Estimated by a model fitted to DFT

formula & theory & remark & W$_{sep}$ [J m⁻²] \\
\hline
Pm-3m MgAg(110) on Im-3m Nb(111) & ML-estimated r²SCAN+rVV10 & - & 2.55 \\
Pm$\bar{3}$m ZrIr$_3$(111) with a P6$_3$/mmc TaS$_2$(0001) overlayer & ML-estimated r²SCAN+rVV10 & - & 2.58 \\
I4/mmm ZrAl3(001) on I-42d AgGaS2(101) & ML-estimated r²SCAN+rVV10 & this method failed a lab check: work of separation & 1.74 \\
I$\bar{4}$2d AgAlS$_2$(101) with an I4/mmm SnF$_4$(001) overlayer & ML-estimated r²SCAN+rVV10 & - & 0.29 \\
Immm Na$_2$PtO$_2$(010) with a P4$_2$/mnm SnO$_2$(110) overlayer & ML-estimated r²SCAN+rVV10 & - & 1.07 \\
P6$_3$/mmc WS$_2$(0001) with a R$\bar{3}$ Te$_4$O$_9$(0001) overlayer & ML-estimated r²SCAN+rVV10 & - & 0.26 \\
P4/mbm Nb$_3$Si$_2$(110) with a Pmn2$_1$ WTe$_2$(001) overlayer & ML-estimated r²SCAN+rVV10 & - & 1.36 \\
P6$_3$/mmc Hf$_2$S(0001) with a Fd$\bar{3}$m Fe$_3$O$_4$(110) overlayer & ML-estimated r²SCAN+rVV10 & - & 3.72 \\
P6$_3$22 BaAl$_2$O$_4$(0001) with a Fm$\bar{3}$m Pd(100) overlayer & ML-estimated r²SCAN+rVV10 & this method failed a lab check: work of separation & 1.34 \\
P4/nmm BiOI(001) with a Fm$\bar{3}$m ThN(100) overlayer & ML-estimated r²SCAN+rVV10 & this method failed a lab check: work of separation & 0.99 \\
interface between CoAl(110) and LaPO$_4$(010) & ML-estimated r²SCAN+rVV10 & this method failed a lab check: a work of adhesion's change between two substrates & 0.56 \\
I$\bar{4}$2d CuGaS$_2$(110) with a Pm$\bar{3}$m Ba$_3$SnO(100) overlayer & ML-estimated r²SCAN+rVV10 & this method failed a lab check: work of separation & 1.56 \\
P63/mmc Ti(10-10) on Pmmn Cu3Sn(100) & ML-estimated r²SCAN+rVV10 & - & 3.44 \\
P63/mmc Zn(0001) on Fm-3m Ac(100) & ML-estimated r²SCAN+rVV10 & - & 1.9 \\
interface between Cu$_3$Au(111) and MgB-terminated MgB$_2$(10$\bar{1}$4) & ML-estimated r²SCAN+rVV10 & this method has passed no lab check, and failed one on pairs that react & 2.52 \\
P$\bar{6}$m2 ZrTe(11$\bar{2}$0) with a P4$_2$/mnm RuO$_2$(110) overlayer & ML-estimated r²SCAN+rVV10 & - & 3.71 \\
P6$_3$/mmc TaS$_2$(0001) with a Fd$\bar{3}$m Pd$_{13}$Te$_3$(100) overlayer & ML-estimated r²SCAN+rVV10 & - & 1.43 \\
Fd$\bar{3}$m NdMg$_2$(100) with a Fm$\bar{3}$m Ni(111) overlayer & ML-estimated r²SCAN+rVV10 & - & 3.08 \\
Fm$\bar{3}$m Fe$_3$Si(100) with an I4/mcm Co$_2$B(101) overlayer & ML-estimated r²SCAN+rVV10 & - & 4.61 \\
P6$_3$/m Nb$_3$Te$_4$(10$\bar{1}$0) with a Fd$\bar{3}$m LuIr$_2$(100) overlayer & ML-estimated r²SCAN+rVV10 & - & 2.62 \\
P$\bar{3}$m1 Co$_2$AlSi$_2$(01$\bar{1}$1) with a Fd$\bar{3}$m PrPt$_2$(100) overlayer & ML-estimated r²SCAN+rVV10 & - & 3.15 \\
P4/mmm TiAl(001) on R32 Ni3S2(01-12) & ML-estimated r²SCAN+rVV10 & - & 4.13 \\
Fd$\bar{3}$m HfMo$_2$(111) with a P4/mbm Ta$_3$B$_2$(100) overlayer & ML-estimated r²SCAN+rVV10 & - & 5.3 \\
Fm-3m Cs2PtCl6(111)/R-3m RbDyO2(0001) & ML-estimated r²SCAN+rVV10 & - & 0.44 \\
R$\bar{3}$m MgB$_9$N(0001) with a P6$_3$/mmc MoSe$_2$(0001) overlayer & ML-estimated r²SCAN+rVV10 & - & 0.45 \\
Pnma PbBi$_2$S$_4$(001) with a Pm$\bar{3}$n Nb$_3$Sn(100) overlayer & ML-estimated r²SCAN+rVV10 & this method failed a lab check: work of separation & 2.33 \\
R$\bar{3}$ ZnSnF$_6$(11$\bar{2}$0) with a P6$_3$/mmc Ti$_3$Al(10$\bar{1}$0) overlayer & ML-estimated r²SCAN+rVV10 & this method failed a lab check: work of separation & 3.86 \\
P6$_3$/mmc PtSn(10$\bar{1}$1) with a Pm$\bar{3}$m MgAu(111) overlayer & ML-estimated r²SCAN+rVV10 & - & 2.42 \\
Fm$\bar{3}$m CsH(100) with an Immm Na$_2$PtO$_2$(010) overlayer & ML-estimated r²SCAN+rVV10 & - & 0.54 \\
I4/mmm OsAl$_2$(110) with a P6$_3$/mmc Hf(10$\bar{1}$1) overlayer & ML-estimated r²SCAN+rVV10 & this method failed a lab check: work of separation & 4.11 \\
Cmcm CaAg(001) on P31c Si3N4(10-10) & ML-estimated r²SCAN+rVV10 & this method failed a lab check: work of separation & 2.46 \\
Pmn2$_1$ Ag$_3$PSe$_4$(110) with a Cmc2$_1$ Gd$_3$GaO$_6$(110) overlayer & ML-estimated r²SCAN+rVV10 & - & 0.67 \\